None of the values below was calculated or measured; each is a machine-learned estimate of what the named method would yield. Some random noise has been added.

Note that the surrogate r2SCAN best-site segregation energy for one P atom in place of a host Si atom at the boundary between Si(001) and a film of Tl (hcp) (remark: an idealized interface) is -1.1 eV.
The surrogate HSE06 functional places the binding energy (energy released when two neutral defects form a neutral pair) for an extra Nb atom between lattice sites adjacent to Zn on the Si sublattice in SiGe (F-43m) at 2.11 eV.
We consider a complex of the Sc-on-Si substitution and Al substituting for Ge at nearest-neighbour separation in SiGe, ordered as zinc blende (the real alloy is random), for which the surrogate HSE06 binding energy (cost of moving the two defects far apart, all species neutral) is 0.5 eV.
System: an overlayer of Nb(110) on MgO(001) (rock salt structure) with S at 2.8 atoms per nm² at the buried interface (remark: this method failed a lab check: a work of adhesion's change between two substrates); functional: surrogate r2SCAN+rVV10; interfacial work of separation: 0.6 J/m2.
Going by surrogate HSE06, the association energy (energy released on pairing, with all species neutral) for an extra Pd atom between lattice sites paired with Bi occupying one P site at nearest-neighbour distance in InP should be 0.32 eV.
Checked the surrogate HSE06 full dissociation energy (cost of separating the cluster into a vacancy and individual dopants, all neutral) for the vacancy-centred Be2PV cluster in germanium and got about 2.7 eV.
